Estimates for ideal, clean interfaces

compound; method; remark; result
hexagonal Cd (10-10)/C15 YPt2 (110) interface; surrogate r2SCAN+rVV10; -; separation work 2.57 J m-2
P6/mmm YSi2(11-20) on P-6m2 WC(10-11); surrogate r2SCAN+rVV10; -; separation work 3.08 J m-2
cubic La (110)/cubic Lu2O3 (110) interface; surrogate r2SCAN+rVV10; this method failed a lab check: work of separation; separation work 2 J m-2
hexagonal Ti2InN (0001)/antifluorite K2Te (111) interface; surrogate r2SCAN+rVV10; this method failed a lab check: work of separation; separation work 0.67 J m-2
interface between NiAl (110) and TiAl-terminated Ti3AlC (111); surrogate r2SCAN+rVV10; this method has passed no lab check, and failed one on pairs that react; ideal work of separation (W_sep) 3.65 J m-2
α-Pt2Si (112)/cubic SrMg (100) interface; surrogate r2SCAN+rVV10; -; separation work 3.24 J m-2
hexagonal Cr2AlC (0001)/cubic NiMnSb (111) interface; surrogate r2SCAN+rVV10; -; separation work 4.14 J m-2
I4/mmm NbPd3(101) on Fm-3m YB12(110); surrogate r2SCAN+rVV10; -; separation work 4.99 J m-2
rhombohedral MoB2 (10-11)/tetragonal Sn (100) interface; surrogate r2SCAN+rVV10; -; separation work 2.51 J m-2
cubic ThN (111)/orthorhombic Nb3B4 (001) interface; surrogate r2SCAN+rVV10; -; separation work 3.38 J m-2
tetragonal CoSn2 (101)/rock-salt LiI (100) interface; surrogate r2SCAN+rVV10; this method failed a lab check: work of separation; separation work 0.25 J m-2
Fm-3m Co2FeAl(111) on Im-3m Nb(111); surrogate r2SCAN+rVV10; -; separation work 4.91 J m-2